# A fitted model's guesses for known or invented materials (not first-principles results)

[ML-r2SCAN meta-GGA] CrCoAlB2 (No. 38): shear-wave speed cs = 5.26 km/s